## amorphous silicon boron yttrium oxynitride (B/(Si+B+Y) = 0.44, Y/(Si+B+Y) = 0.04, N/(N+O) = 0.65)
ML-r2SCAN with HSE06's shift results
remark: a learned potential made the glass; this method failed a lab check
predicted E_Tauc: 4.55 eV

## amorphous aluminum silicon oxynitride (Si/(Al+Si) = 0.45, N/(N+O) = 0.18)
ML-r2SCAN with HSE06's shift results
remark: a learned potential made the glass; this method failed a lab check
predicted E_Tauc: 5.61 eV

## amorphous In53P23Y20Se4 oxide
ML-r2SCAN with HSE06's shift results
remark: a learned potential made the glass; this method failed a lab check
predicted E_Tauc: 3.64 eV

## amorphous Se0.64As0.23S0.13
ML-r2SCAN with HSE06's shift results
remark: a learned potential made the glass; this method failed a lab check
predicted E_Tauc: 1.59 eV

## amorphous As0.49Te0.32Sn0.19
ML-r2SCAN with HSE06's shift results
remark: a learned potential made the glass; this method failed a lab check
predicted E_Tauc: 0.37 eV

## amorphous Ti84Bi16 oxide
ML-r2SCAN with HSE06's shift results
remark: a learned potential made the glass; this method failed a lab check
predicted E_Tauc: 3.78 eV

## amorphous Ge34Sb6Se60
ML-r2SCAN with HSE06's shift results
remark: a learned potential made the glass; this method failed a lab check
predicted E_Tauc: 1.36 eV

## amorphous Se0.34As0.28S0.27Zr0.11
ML-r2SCAN with HSE06's shift results
remark: a learned potential made the glass; this method failed a lab check
predicted E_Tauc: 1.67 eV

## amorphous Ba0.88Ta0.12O1.18
ML-r2SCAN with HSE06's shift results
remark: a learned potential made the glass; this method failed a lab check
predicted E_Tauc: 3.93 eV

## amorphous Ge34P11Se23S32
ML-r2SCAN with HSE06's shift results
remark: a learned potential made the glass; this method failed a lab check
predicted E_Tauc: 1.50 eV

## amorphous Sn0.57Ga0.35Zr0.08O1.82
ML-r2SCAN with HSE06's shift results
remark: a learned potential made the glass; this method failed a lab check
predicted E_Tauc: 2.75 eV

## amorphous Si0.69Lu0.31O1.84
ML-r2SCAN with HSE06's shift results
remark: a learned potential made the glass; this method failed a lab check
predicted E_Tauc: 6.37 eV